This document contains no calculations or measurements, only machine-learned estimates of what each named method would give. Some random noise has been added.

The predicted binding energy of the complex (neutral defects, positive if bound) for a vacancy of O next to Ge on Cu's site in Cu2O (Pn-3m), using ML-estimated HSE, is about 1.1 eV.
Evaluating the Eb for neutral defects (energy cost of separating the pair) for Ru on Zn's site next to Zr on Zn's site in wurtzite ZnO (P63mc) with ML-estimated HSE gives 0.0 eV.
The short answer is that the ML-estimated HSE pairing energy for neutral defects (isolated defects minus complex) for S on C's site next to interstitial Ti in 4H-SiC (P63mc) is 0.0 eV.
Note on the nearest-neighbour pair of an extra Cr atom on the monolayer and a single N adatom in single-layer WS<sub>2</sub>: neutral-pair binding energy with ML-estimated HSE is 3.9 eV.
The ML-estimated HSE number for the pair binding energy (neutral defects, > 0 is attractive) of the zirconium–silicon complex (ZrGa–SiGa) in zinc-blende AsGa (F-43m, no. 216) is 0.3 eV.
At the ML-estimated HSE level, the binding energy (positive if they attract) (between neutral defects) for the Sb(O)-Zr(i) complex in quartz-type GeO2 is about 1.4 eV.
For the binding energy (positive if they attract) (between neutral defects) for As on Te's site next to Cr on Cd's site in zinc-blende CdTe (F-43m), the ML-estimated HSE value is 1.8 eV.
Entry for a W substitutional on Si neighboring a Li substitutional on Si (WSi–LiSi) in 3C-SiC (F4̄3m): ML-estimated HSE pair binding energy (energy released on pairing) for neutral pair from neutral constituents = 1.7 eV.
The predicted defect-pair binding energy for Ag occupying one Mo site and a vacancy left by a missing Mo atom in adjacent positions in the single-layer MoSe<sub>2</sub> lattice (remark: all defects neutral), using ML-estimated HSE, is 1.2 eV.
If you need the binding energy Eb for neutral pair from neutral constituents (isolated defects minus complex) for Se on F's site next to interstitial Nb in CaF2 (Fm-3m), ML-estimated HSE gives 5.8 eV.
